Machine-learning estimates, not calculations

At the surrogate r2SCAN+rVV10 level, P6/mmm YbSi2(10-11) on Fd-3m Si(110) (remark: this method failed a lab check: work of separation) shows a work of separation per unit area of 2.1 J m⁻².

According to surrogate r2SCAN+rVV10, Pm-3m TmAu(100) on P63/mmc V2AlC(0001) has a work of separation per unit area of 3.6 J m⁻².

At the surrogate r2SCAN+rVV10 level, a trigonal Ni2In3 (10-10)/cubic NbO (100) junction shows a work of separation per unit area of 2.9 J m⁻².

According to surrogate r2SCAN+rVV10, a tetragonal AgInSe2 (110)/cubic CdSe (110) junction has a work of separation per unit area of 0.9 J m⁻².

At the surrogate r2SCAN+rVV10 level, a cubic LuS (100)/tetragonal Ba2HfS4 (001) junction (remark: this method failed a lab check: work of separation) shows a work of separation per unit area of 0.8 J m⁻².

At the surrogate r2SCAN+rVV10 level, a MgCu2-type ZrW2 (111)/rhombohedral TlBiTe2 (01-12) junction (remark: this method failed a lab check: work of separation) shows a work of separation per unit area of 2.5 J m⁻².

According to surrogate r2SCAN+rVV10, a cubic GaSb (100)/trigonal SrMg2N2 (0001) junction has a work of separation per unit area of 1.1 J m⁻².

At the surrogate r2SCAN+rVV10 level, CuAu (101) on top of HfSi2 (111) (remark: this method has passed no lab check, and failed one on pairs that react) shows an interface separation energy of 2.5 J m⁻².

At the surrogate r2SCAN+rVV10 level, a MgCu2-type HfMo2 (110)/cubic TiRu (111) junction shows a work of separation per unit area of 5.3 J m⁻².

According to surrogate r2SCAN+rVV10, a body-centered cubic Nb (110)/ε-Ni3N (11-21) junction has a work of separation per unit area of 4.9 J m⁻².

At the surrogate r2SCAN+rVV10 level, an orthorhombic ScGe (001)/tetragonal Ta2B (211) junction shows a work of separation per unit area of 3.1 J m⁻².

According to surrogate r2SCAN+rVV10, Pm-3m NiAl(110) on Fm-3m SrF2(111) (remark: this method failed a lab check: work of separation) has a work of separation per unit area of 0.5 J m⁻².

At the surrogate r2SCAN+rVV10 level, an orthorhombic PtGe (011)/orthorhombic YGe3 (010) junction shows a work of separation per unit area of 2.3 J m⁻².

According to surrogate r2SCAN+rVV10, a C49 ZrSi2 (010)/tetragonal SrMoO4 (001) junction (remark: this method failed a lab check: work of separation) has a work of separation per unit area of 1.6 J m⁻².

At the surrogate r2SCAN+rVV10 level, a face-centered cubic Au (110)/rhombohedral Ca2PI (10-14) junction (remark: this method failed a lab check: work of separation) shows a work of separation per unit area of 1.5 J m⁻².

According to surrogate r2SCAN+rVV10, an inverse perovskite Ti3AlN (110)/orthorhombic MoP2 (010) junction has a work of separation per unit area of 4.1 J m⁻².

According to surrogate r2SCAN+rVV10, an orthorhombic CuSe2 (101)/tetragonal ZrAl3 (001) junction has a work of separation per unit area of 2.4 J m⁻².

At the surrogate r2SCAN+rVV10 level, Al(001) on Co-ended CoSi(111) (FeSi structure) (remark: this method has passed no lab check, and failed one on pairs that react) shows an interface separation energy of 2.7 J m⁻².

At the surrogate r2SCAN+rVV10 level, a cubic K2PtCl6 (111)/cubic Ge (111) junction shows a work of separation per unit area of 0.6 J m⁻².

At the surrogate r2SCAN+rVV10 level, a rhombohedral BiI3 (01-12)/mullite-type Bi2Al4O9 (001) junction shows a work of separation per unit area of 0.6 J m⁻².

According to surrogate r2SCAN+rVV10, a cubic Ni3Ge (111)/trigonal Ta2C (0001) junction has a work of separation per unit area of 5 J m⁻².

At the surrogate r2SCAN+rVV10 level, P-6m2 LiPd(10-10) on Fm-3m Rh(100) shows a work of separation per unit area of 4 J m⁻².

According to surrogate r2SCAN+rVV10, an antifluorite Ir2P (111)/TaN (10-10) (P-62m) junction has a work of separation per unit area of 3.8 J m⁻².

According to surrogate r2SCAN+rVV10, C2/m TaAs2(10-1) on P3121 BeF2(10-11) (remark: this method failed a lab check: work of separation) has a work of separation per unit area of 0.5 J m⁻².